Values estimated by a neural network for known or invented materials (not calculations)

When the (1 0 0) surface of AgLaMg2F8 (#123) is calculated with ML-r2SCAN, the ionization potential is 6.40 eV.

We ran ML-r2SCAN+U on the (1 1 1) surface of AgLiNa2F6 (#225) and found that its ionization potential is 7.53 eV.

When the (1 1 0) surface of V2Fe2CoCdO10 (#31) is calculated with ML-r2SCAN, the ionization potential is 6.13 eV.

We ran ML-r2SCAN+rVV10 on the (0001) surface of SnRb2Cl6 (#148) and found that its ionization potential is 7.19 eV.

We ran ML-r2SCAN on the (2 1 0) surface of Ga2SrTe2 (#10) and found that its ionization potential is 4.06 eV.

We ran ML-r2SCAN on the (01-12) surface of CaSrO2 (#166) and found that its ionization potential is 3.66 eV.

When the (0001) surface of In2LaO3F3 (#144) is calculated with ML-r2SCAN+rVV10, the ionization potential is 7.13 eV.

When the (1 0 2) surface of In3O4 (#2) is calculated with ML-r2SCAN+U+rVV10, the ionization potential is 5.40 eV.

We ran ML-r2SCAN+rVV10 on the (1 0 -1) surface of GaRbSe2 (#15) and found that its ionization potential is 4.94 eV.

We ran ML-r2SCAN+U+rVV10 on the (1 0 0) surface of Fe24Cr3Li6Na3O38 (#62) and found that its ionization potential is 4.05 eV.

When the (0 0 1) surface of ScCa2O3Cl (#129) is calculated with ML-r2SCAN+rVV10, the ionization potential is 7.03 eV.

We ran ML-r2SCAN on the (1 0 2) surface of HgGeSbSe3 (#14) and found that its ionization potential is 5.25 eV.

When the (1 0 0) surface of La2Pt2O7 (#227) is calculated with ML-r2SCAN+U, the ionization potential is 3.21 eV.

When the (1 0 0) surface of SnAl3ZnN5 (#82) is calculated with ML-r2SCAN, the ionization potential is 5.20 eV.

When the (1 0 0) surface of Ga2Be6Se9 (#118) is calculated with ML-r2SCAN, the ionization potential is 6.12 eV.

When the (0001) surface of Rb2Al2As2O7 (P-3m1) is calculated with ML-r2SCAN, the ionization potential is 4.54 eV.

When the (3 0 -1) surface of Al2In3As5 (#5) is calculated with ML-r2SCAN, the ionization potential is 5.31 eV.

When the (1 0 -2) surface of TlCaF5 (#14) is calculated with ML-r2SCAN+U, the ionization potential is 8.88 eV.

We ran ML-r2SCAN on the (0 0 1) surface of Ti2NaN3 (#71) and found that its ionization potential is 3.52 eV.

We ran ML-r2SCAN+D4 on the (0 1 0) surface of Te2SeO7 (#31) and found that its ionization potential is 8.48 eV.

When the (100) surface of Co(CO3)F (P2/c) is calculated with ML-r2SCAN+U, the ionization potential is 8.07 eV.

We ran ML-r2SCAN on the (10-14) surface of ZrTh3O8 (#166) and found that its ionization potential is 6.03 eV.

When the (10-13) surface of GaAlSeS2 (P3c1) is calculated with ML-r2SCAN, the ionization potential is 6.39 eV.

When the (1 0 -1) surface of Sb2XeF12 (#4) is calculated with ML-r2SCAN+rVV10, the ionization potential is 9.95 eV.